# Approximate values from a learned model (not calculations)

1. orthorhombic Si₂N₂O(010)/trigonal HfS₂(0001) heterointerface: ML-r²SCAN+rVV10 with HSE06 band edges valence offset (film less substrate) -0.17 eV
2. anti-Ruddlesden-Popper Ca₄P₂O(001)/tetragonal PbClF(001) heterointerface: ML-r²SCAN+rVV10 with HSE06 band edges valence offset (film less substrate) 3.08 eV
3. trigonal HfS₂(0001)/orthorhombic BaI₂(001) heterointerface: ML-r²SCAN+rVV10 with HSE06 band edges valence offset (film less substrate) -1.05 eV
4. tetragonal La₂Pd₂O₅(100)/orthorhombic BaI₂(001) heterointerface: ML-r²SCAN+rVV10 with HSE06 band edges valence offset (film less substrate) -0.17 eV
5. tetragonal MnF₂(100)/hexagonal Si₃N₄(101̄0) heterointerface: ML-r²SCAN+rVV10 with HSE06 band edges valence offset (film less substrate) -0.04 eV
6. cubic NaF(100)/rhombohedral RbHoSe₂(0001) heterointerface: ML-r²SCAN+rVV10 with HSE06 band edges (remark: 4f levels left out) valence offset (film less substrate) -6.13 eV
7. monoclinic Nb₂O₅(001)/orthorhombic P₂O₅(100) heterointerface: ML-r²SCAN+rVV10 with HSE06 band edges valence offset (film less substrate) 2.53 eV
8. P21/c TaON(100) on C2/c Nb2O5(111): ML-r²SCAN+rVV10 with HSE06 band edges valence offset (film less substrate) 1.04 eV
9. cubic InSb(100)/orthorhombic SrHfO₃(010) heterointerface: ML-r²SCAN+rVV10 with HSE06 band edges valence offset (film less substrate) 3.53 eV
10. tetragonal LaOBr(001)/orthorhombic Ba₂PdF₆(100) heterointerface: ML-r²SCAN+rVV10 with HSE06 band edges valence offset (film less substrate) 0.42 eV
11. Fm-3m NaF(100) on P42/mnm TiO2(101): ML-r²SCAN+rVV10 with HSE06 band edges valence offset (film less substrate) -2.75 eV
12. TiSi2-type RuAl₂(111)/rhombohedral MgTiO₃(011̄2) heterointerface: ML-r²SCAN+rVV10 with HSE06 band edges valence offset (film less substrate) 4.61 eV
13. orthorhombic As₂O₅(101)/hexagonal MoTe₂(0001) heterointerface: ML-r²SCAN+rVV10 with HSE06 band edges valence offset (film less substrate) -2.90 eV
14. trigonal MgCl₂(0001)/orthorhombic SrBi₂Ta₂O₉(100) heterointerface: ML-r²SCAN+rVV10 with HSE06 band edges valence offset (film less substrate) -0.53 eV
15. P-3m1 HfS2(0001) on I41/a CaMoO4(101): ML-r²SCAN+rVV10 with HSE06 band edges valence offset (film less substrate) 0.07 eV
16. orthorhombic CaTiO₃(010)/cubic ErAuSn(100) heterointerface: ML-r²SCAN+rVV10 with HSE06 band edges (remark: 4f levels left out) valence offset (film less substrate) -3.93 eV
17. cubic ZrO₂(110)/orthorhombic YFeO₃(100) heterointerface: ML-r²SCAN+rVV10 with HSE06 band edges valence offset (film less substrate) -0.06 eV
18. trigonal Te(101̄0)/orthorhombic Cd₂GeAs₄(100) heterointerface: ML-r²SCAN+rVV10 with HSE06 band edges valence offset (film less substrate) 0.11 eV
19. rhombohedral CuGaO₂(011̄2)/tetragonal CuInSe₂(110) heterointerface: ML-r²SCAN+rVV10 with HSE06 band edges valence offset (film less substrate) -0.70 eV
20. tetragonal WO₃(001)/monoclinic Cu₂GeSe₃(010) heterointerface: ML-r²SCAN+rVV10 with HSE06 band edges valence offset (film less substrate) -2.13 eV
21. tetragonal Ca₄Sb₂O(001)/tetragonal BaAl₂Te₄(100) heterointerface: ML-r²SCAN+rVV10 with HSE06 band edges valence offset (film less substrate) 1.66 eV
22. cubic RuSi(110)/rhombohedral Bi₂Te₃(0001) heterointerface: ML-r²SCAN+rVV10 with HSE06 band edges valence offset (film less substrate) 0.55 eV
23. Fm-3m PbTe(110) on Fm-3m PbTe(100), fit 2: ML-r²SCAN+rVV10 with HSE06 band edges valence offset (film less substrate) -0.03 eV
24. tetragonal HfO₂(001)/trigonal La₂O₃(0001) heterointerface: ML-r²SCAN+rVV10 with HSE06 band edges valence offset (film less substrate) -1.08 eV
25. R-3m CdCN2(01-12) on F-43m LiZnN(110): ML-r²SCAN+rVV10 with HSE06 band edges valence offset (film less substrate) -1.02 eV
26. trigonal Sm₂O₂S(0001)/cubic BaSnO₃(110) heterointerface, fit 4: ML-r²SCAN+rVV10 with HSE06 band edges (remark: 4f levels left out) valence offset (film less substrate) 1.61 eV
27. cubic LiCl(100)/cubic ZnGa₂O₄(100) heterointerface: ML-r²SCAN+rVV10 with HSE06 band edges valence offset (film less substrate) 0.63 eV
28. C2/m Ga4GeO8(20-1) on Pnma YF3(010): ML-r²SCAN+rVV10 with HSE06 band edges valence offset (film less substrate) 1.68 eV
29. rhombohedral AlF₃(0001)/Ca₃NiN₃(110) [P4/mmm] heterointerface: ML-r²SCAN+rVV10 with HSE06 band edges valence offset (film less substrate) -6.70 eV
30. monoclinic In₆S₇(001)/rhombohedral Al₂O₃(011̄2) heterointerface: ML-r²SCAN+rVV10 with HSE06 band edges valence offset (film less substrate) 3.28 eV
31. orthorhombic Sb₂Se₃(100)/hexagonal BeO(101̄0) heterointerface: ML-r²SCAN+rVV10 with HSE06 band edges valence offset (film less substrate) 2.86 eV
32. tetragonal Ga₂AsP(100) [zincblende (110)]/trigonal SiO₂(101̄0) heterointerface: ML-r²SCAN+rVV10 with HSE06 band edges valence offset (film less substrate) 3.57 eV